Estimates for ideal, clean interfaces

Q: What does surrogate r2SCAN+rVV10 give for pyrite-type copper disulfide (100) grown on hexagonal PtSb (10-10)?
A: The W_sep is 0.5 J/m².

Task: estimate the surrogate r2SCAN+rVV10 result for hexagonal cadmium selenide (10-10) grown on rhombohedral RbTbSe2 (10-14).
Answer: W_sep 0.46 J/m²

Q: What does surrogate r2SCAN+rVV10 give for Cd(0001) on TiSi2(001) (C54 structure) (remark: this method has passed no lab check, and failed one on pairs that react)?
A: The W_sep is 1.57 J/m².

Task: estimate the surrogate r2SCAN+rVV10 result for rock-salt mercury polonide (110) grown on tetragonal copper gallium diselenide (110) (remark: this method failed a lab check: work of separation).
Answer: W_sep 0.61 J/m²

Task: estimate the surrogate r2SCAN+rVV10 result for Cmcm CaAg(001) on Pm-3m Pd3Sn(110).
Answer: W_sep 2.85 J/m²

Q: What does surrogate r2SCAN+rVV10 give for C2/m NbAs2(20-1) on P4/mmm TiAlN2(001) [rock salt (100)]?
A: The W_sep is 2.08 J/m².

Task: estimate the surrogate r2SCAN+rVV10 result for Fm-3m Li2S(110) on F-43m VFeSb(110).
Answer: W_sep 1.5 J/m²

Q: What does surrogate r2SCAN+rVV10 give for P-3m1 Ti2O(0001) on Pa-3 PdAs2(111)?
A: The W_sep is 3.74 J/m².